* Ba₃HfSe₅ (C2/c): ML-r²SCAN effective mass of a hole (m*_h) 1.00 mₑ
* FrKAu2O2 (Amm2): ML-r2SCAN+rVV10 effective mass of a hole (m*_h) 1.36 mₑ
* Zr₃Pt₃S₄O₈ (P1̄): ML-r²SCAN effective mass of a hole (m*_h) 1.33 mₑ
* Ra₃Ca₂Te₆S₄ (I4/mcm): ML-r2SCAN+rVV10 effective mass of a hole (m*_h) 0.81 mₑ
* Ba4Sr2Zr3O12 (P4122): ML-r²SCAN effective mass of a hole (m*_h) 5.4 mₑ
* Cs₃Sc₄Fe₂Cl₁₇ (P1): ML-r2SCAN+U+rVV10 effective mass of a hole (m*_h) 33 mₑ
* CaGa₂SiAs₂S₅ (P2₁/c): ML-r²SCAN effective mass of a hole (m*_h) 0.95 mₑ
* Co₂Zr₂₅Br₄₈ (R3m): ML-r2SCAN+rVV10 effective mass of a hole (m*_h) 5.8 mₑ
* Tl₃LaY₂Se₆ (C2/m): ML-r2SCAN, without spin-orbit coupling, averaged at 300 K, over all directions average hole effective mass 0.301 mₑ
* La₂C₂O₇ (C2/m): ML-r²SCAN effective mass of a hole (m*_h) 2.35 mₑ
* MgTl11V3FeF24 (Pna21): ML-r2SCAN+U effective mass of a hole (m*_h) 36 mₑ
* C₂₀H₁₂F₆O₄ (P1̄): ML-r2SCAN+rVV10 effective mass of a hole (m*_h) 7.2 mₑ